# Surrogate-model predictions for possibly hypothetical materials (not simulated directly)

Ba(NO<sub>3</sub>)<sub>2</sub>·H<sub>2</sub>O [C2/c]
functional: ML-r²SCAN
bulk modulus K: 27 GPa

TaNiCu [P2<sub>1</sub>/m]
functional: ML-r²SCAN
bulk modulus K: 211 GPa

Sc<sub>2</sub>Ni<sub>2</sub>Pb [Cmmm]
functional: ML-r²SCAN
bulk modulus K: 95 GPa

Na<sub>3</sub>Li<sub>3</sub>Y<sub>2</sub>Te<sub>6</sub> [Cmmm]
functional: ML-r²SCAN+rVV10
bulk modulus K: 31 GPa